Machine-learning estimates, not calculations

Within ML-HSE06, a pair made of a vanadium interstitial defect and a monovacancy in diamond cubic Si (Fd-3m, no. 227) (remark: shallow levels aren't counted) is found to have a transition level ε(+/0) measured from the VBM of 0.35 eV.
Within ML-HSE06, the nearest-neighbour configuration of the Li-on-Ti substitution and a single Br atom replacing O in rutile TiO2 is found to have a binding energy (positive if they attract) (Br_O(+1) + Li_Ti(-3) → Br_O–Li_Ti(-2)) of 0.6 eV.
Interstitial niobium diffusion in BN (P63/mmc) (hexagonal, charge +2) was studied in ML-estimated HSE06, where its migration barrier equals 0.73 eV.
Sn at a site normally held by La paired with Si substituting for La at nearest-neighbour distance in A-type La2O3 was studied in ML-estimated HSE06, where its binding energy associated with Si_La(-1) + Sn_La(-3) → Si_La–Sn_La(-4) equals 0.56 eV.
Within ML-predicted HSE06, Na occupying one C site and the Zn-on-Si substitution on neighbouring sites in 3C-SiC (remark: shallow levels aren't counted) is found to have a E(-1/-2) − E_VBM of 2.15 eV.
Within ML-predicted HSE06, the Nb_Ge-S_Ge complex in diamond-cubic Ge (Fd-3m) (remark: shallow levels aren't counted) is found to have a transition level above valence band (0/-1) of 0.74 eV.
Vanadium migration by the interstitial mechanism in ZrO2 (P21/c) (monoclinic, charge +5) was studied in ML-estimated r2SCAN, where its migration barrier equals 2.01 eV.
Within ML-estimated HSE06, a complex of a Mg atom occupying an Al site and interstitial Cl in zinc-blende AlAs is found to have a complex binding energy with E_F at the conduction band's bottom of 0.01 eV.
Within ML-estimated HSE06, a complex of Ga at a N site and Li in place of one Al atom in 2H-AlN is found to have an energy lowering upon pairing, Ga_N(+3) + Li_Al(0) → Ga_N–Li_Al(+3) of 5.72 eV.
Within ML-predicted HSE06, Be on Ce's site next to Ge on Ce's site in fluorite CeO2 (remark: shallow levels aren't counted) is found to have a transition level above valence band (0/-2) of 1.41 eV.
The interstitial B atom carrying total charge +1 in polar orthorhombic HfO2 was studied in ML-estimated HSE06, where its long-range migration barrier equals 1.25 eV.
Te_int [0] in SnO (tetragonal) was studied in ML-HSE06, where its migration barrier equals 0.68 eV.
A complex of Cu substituting for Mg and Se substituting for O in rock-salt MgO was studied in ML-predicted HSE06, where its binding energy (attraction positive) for Cu_Mg(+1) + Se_O(+2) → Cu_Mg–Se_O(+3) equals 0.57 eV.
Within estimated r2SCAN, interstitially diffusing Pd in the +3 charge state in ZnO (wurtzite) is found to have an activation energy for migration of 0.94 eV.
Zr in interstitial configuration in charge state +1 in ZnTe (zinc-blende) was studied in surrogate r2SCAN, where its diffusion barrier equals 1.56 eV.
Mobile interstitial Ru [0] in Si2N2O (Cmc21) (orthorhombic) was studied in ML-predicted r2SCAN, where its hopping barrier for long-range diffusion equals 0.72 eV.
Within ML-estimated HSE06, substitutional C on the O sublattice paired with a P_Al substitution in α-Al2O3 (R-3c) (remark: shallow levels aren't counted) is found to have a -2/-4 ionization level above the VBM of 7.18 eV.
A single Si atom replacing B in the first coordination shell of interstitial Fe in c-BAs was studied in ML-HSE06, where its charge-neutral pair binding energy equals 0.11 eV.
Within ML-estimated r2SCAN, the Li_N–V_N complex in ZrN (Fm-3m) (rock-salt) is found to have a migration barrier of 3.33 eV.
Within surrogate HSE06, the Br_O-Ga_In pair in c-In2O3 (remark: shallow levels aren't counted) is found to have a +3/+1 charge-state transition energy above the VBM of 0.45 eV.
A nearest-neighbor pair of indium on the zirconium site and indium on the hafnium site in HfZrO4 (Pc) (an ordered alloy) was studied in ML-predicted HSE06 (remark: shallow levels aren't counted), where its E(0/-2) − E_VBM equals 1.09 eV.
F on O's site next to P on O's site in β-Ga2O3 was studied in ML-predicted HSE06 (remark: shallow levels aren't counted), where its ε(+2/0) − E_V equals 2.17 eV.
The first-neighbour pair formed by the Mg-on-Ga substitution and substitutional C on the As site in zinc-blende GaAs (F-43m) was studied in ML-estimated HSE06, where its energy gain upon C_As(-1) + Mg_Ga(-1) → C_As–Mg_Ga(-2) equals -0.15 eV.
The Fe_Si substitutional defect next to C at a site normally held by Hf in hafnon, HfSiO4 was studied in ML-HSE06 (remark: shallow levels aren't counted), where its -4/-6 level below the conduction band minimum equals 0.43 eV.
A nearest-neighbor pair of zinc at an indium site and strontium at a gallium site in CuAu-I ordered InGaAs2 (an ordered alloy) was studied in ML-predicted HSE06 (remark: shallow levels aren't counted), where its location of ε(-1/-2) above the valence band edge equals 0.43 eV.
Within surrogate r2SCAN, Re(i)^+2 in zinc-blende ZnSe is found to have a migration enthalpy of 0.93 eV.
Within estimated HSE06, interstitial H adjacent to the Se_N substitutional defect in β-Si3N4 (P63/m) (remark: shallow levels aren't counted) is found to have an energy of the 0/-2 transition below the conduction band bottom of 0.42 eV.
Within ML-predicted HSE06, Ca replacing a Mo atom beside Be on the Mo site in 2H-MoS2 (P63/mmc) is found to have a E_B (neutral) of 1.77 eV.
Within estimated HSE06, Ti on Ge's site next to a vacancy of Ge in quartz-type GeO2 is found to have a binding energy of the pair in charge state -1 of 1.62 eV.
Within surrogate HSE06, indium in place of one silicon atom paired with selenium replacing a silicon atom in zinc-blende SiGe (F-43m) (an ordered alloy) is found to have a binding energy (positive if they attract) (In_Si(-1) + Se_Si(0) → In_Si–Se_Si(-1)) of 0.16 eV.
Within ML-estimated HSE06, interstitial O as a nearest neighbour of the Ga interstitial in wurtzite GaN (P63mc) is found to have a binding energy (attraction positive) for Ga_i(+3) + O_i(0) → Ga_i–O_i(+3) of 1.11 eV.
N(i) in Co (P63/mmc) (hcp) was studied in surrogate r2SCAN, where its migration energy equals 1.2 eV.